a-(SnO2)0.61(SiO2)0.39 by ML-r²SCAN+rVV10 (remark: a learned potential made the glass) -> formation energy relative to the pure elements -2.2 eV per atom
Ga-doped Ti at 550 K by ML-DFT (r2SCAN) -> Gibbs energy of GB segregation -0.2 eV
a-(SiO2)0.56(CaO)0.34(ZrO2)0.1 by ML-r²SCAN with HSE06's shift (remark: a learned potential made the glass; this method failed a lab check) -> predicted optical band gap Eg from the Tauc plot 5.9 eV
Mg0.125Zn0.875O/In0.0625Al0.8125Ga0.125N on AlN(0001) by ML-HSE06 + spin-orbit coupling (remark: this method failed a lab check) -> conduction band lineup (In0.0625Al0.8125Ga0.125N measured from Mg0.125Zn0.875O) 1.0 eV
Y4CoGa [C2/c] by ML-DFT (r2SCAN) -> bulk modulus K 51 GPa
Sr3Ta2O8 [C2/c, monoclinic] by ML-DFT (r2SCAN) -> direction-averaged phonon thermal conductivity of the isotopically pure crystal at 300 K from the Boltzmann transport equation with r2SCAN 4 W m⁻¹ K⁻¹
a-Zr0.62Hf0.38O0.8N0.8 by ML-r²SCAN+rVV10 (remark: a learned potential made the glass) -> Young's modulus E 156 GPa
Fm-3m Rh(100) on P-3m1 ZrSe2(0001) by ML-r²SCAN+rVV10 with HSE06 band edges (remark: this method failed a lab check) -> electron Schottky barrier 0.2 eV
film of rhombohedral NaYS2(0001) on wurtzite-derived Zn2PN3(100) by ML-r²SCAN+rVV10 with HSE06 band edges -> valence band lineup (NaYS2 measured from Zn2PN3) 0.1 eV
VSe2Br2 [P-1] by ML-r²SCAN+rVV10 -> modulus of rigidity (G) 13 GPa
Tl3Co(NO2)6 [Aem2], O migration by the vacancy mechanism, charge: -2, path: the easiest by ML-r²SCAN+U on a learned potential's paths -> activation energy for migration 0.6 eV
amorphous SiO2/HfO2 with a mixed-oxide dipole layer (75% Ca, 25% Ta) by ML-DFT (r2SCAN) (remark: a learned potential made the glass; this method failed a lab check; the HfO2 is largely crystalline) -> threshold voltage shift -0.70 V
ZrB2 contact on α-Ga2O3(0001) by ML-r²SCAN with HSE06 band edges (remark: this method failed a lab check) -> electron Schottky barrier 0.2 eV
Sr2MgRhO6 [I4/m, tetragonal] by ML-hybrid DFT (HSE06) -> electronic dielectric constant 7.0
ErZrN2 [R-3m, rhombohedral], (01-12) surface plane by ML-DFT (r2SCAN) -> work function 2.3 eV
SrPtRhSn3 [I4/m, tetragonal] by ML-DFT (r2SCAN) -> resistivity ρ at 300 K 40 uOhm cm